{"formula": "magnesium iron selenide (Mg4FeSe5)", "sg": "C2/m, no. 12", "case": "at 300 kelvin", "xc": "ML-r2SCAN+U", "isotopically pure lattice thermal conductivity [W/(m K)]": 3.6}
{"formula": "Rb18Sr6Sn4Ge12W3", "sg": "Ia-3", "xc": "ML-r²SCAN", "mean lattice thermal conductivity with one isotope of each element at 300 K by the Boltzmann equation in r2SCAN [W/(m K)]": 0.37}
{"formula": "AgSiP2Se6", "sg": "C2, no. 5", "xc": "ML-r2SCAN+rVV10", "mean lattice thermal conductivity with one isotope of each element at 300 K by the Boltzmann equation in r2SCAN [W/(m K)]": 0.71}
{"formula": "lanthanum scandium chromium oxide (La17Sc6CrO36)", "sg": "P1, no. 1", "case": "at 300 kelvin", "xc": "ML-r²SCAN", "isotopically pure lattice thermal conductivity [W/(m K)]": 3.3}
{"formula": "thallium titanium oxide (Tl2TiO5)", "sg": "P1, no. 1", "case": "at 300 kelvin", "xc": "ML-r²SCAN", "isotopically pure lattice thermal conductivity [W/(m K)]": 1.94}
{"formula": "mercury zinc tin phosphide (HgZnSn2P4)", "sg": "I-4, no. 82", "case": "at 300 kelvin", "xc": "ML-r²SCAN", "isotopically pure lattice thermal conductivity [W/(m K)]": 7.7}
{"formula": "Hf2NiBiIrPb", "sg": "F-43m, no. 216", "xc": "ML-r²SCAN", "mean lattice thermal conductivity with one isotope of each element at 300 K by the Boltzmann equation in r2SCAN [W/(m K)]": 10.5}
{"formula": "BaLa2Ge2S8", "sg": "Cc, no. 9", "case": "at 300 kelvin", "xc": "ML-r2SCAN+rVV10", "isotopically pure lattice thermal conductivity [W/(m K)]": 0.65}
{"formula": "Ta3Mo(PO4)6", "sg": "R3", "case": "at 300 K", "xc": "ML-r2SCAN+U", "isotopically pure lattice thermal conductivity [W/(m K)]": 1.31}
{"formula": "Ca4Sb2Te2Se4O", "sg": "R3, no. 146", "case": "at 300 kelvin", "xc": "ML-r2SCAN+rVV10", "isotopically pure lattice thermal conductivity [W/(m K)]": 1.03}
{"formula": "GaGePSe", "sg": "P3m1, no. 156", "case": "at 300 kelvin", "xc": "ML-r2SCAN+rVV10", "isotopically pure lattice thermal conductivity [W/(m K)]": 28.2}
{"formula": "mercury beryllium tin telluride (Hg4Be3SnTe8)", "sg": "P-4, no. 81", "case": "temperature: 300", "xc": "ML-r2SCAN+rVV10", "mean lattice thermal conductivity with one isotope of each element at 300 K by the Boltzmann equation in r2SCAN [W/(m K)]": 0.80}